Machine-learning estimates, not calculations

Compound  Functional  Remark  W_sep [J m-2]
TaP(103)/HfRu(110) interface  surrogate r2SCAN+rVV10  -  3.74
Pnnm RuP2(101) on R-3m CuAlO2(01-12)  surrogate r2SCAN+rVV10  -  1.03
FeB-type TiB(210)/Ca(111) interface  surrogate r2SCAN+rVV10  this method has passed no lab check, and failed one on pairs that react  2.13
Pt2Si(100)/Pt(111) interface  surrogate r2SCAN+rVV10  -  3.62
P4/nmm BiOCl(001) on Fm-3m CsH(100)  surrogate r2SCAN+rVV10  -  0.26
In2S3(001)/TiO2(112) [I4_1/amd] interface  surrogate r2SCAN+rVV10  -  0.65
Ti-terminated tetragonal perovskite-type PbTiO3(100)/Zr(0001) interface  surrogate r2SCAN+rVV10  this method failed a lab check: a work of adhesion's change between two substrates  3.23
MoP2(010)/LaRh(010) interface  surrogate r2SCAN+rVV10  -  2.37
NbPd3(112)/ZrH2(101) interface  surrogate r2SCAN+rVV10  -  2.87
fcc Co(111)/Ti2AlC(0001) interface  surrogate r2SCAN+rVV10  -  4.83
Os(0001)/W2B(211) interface  surrogate r2SCAN+rVV10  -  5.87
MoSi2(001)/Ca4P2O(001) interface  surrogate r2SCAN+rVV10  this method failed a lab check: work of separation  1.19
InF3(01-12)/WSe2(0001) interface  surrogate r2SCAN+rVV10  -  0.31
Fm-3m TiC(100) on Pnma CaSc2O4(001)  surrogate r2SCAN+rVV10  this method failed a lab check: work of separation  1.56
Au(100)/YPd3(100) interface  surrogate r2SCAN+rVV10  -  3.56
Fm-3m Pt(110) on Fddd RuGa2(010)  surrogate r2SCAN+rVV10  this method failed a lab check: work of separation  3.91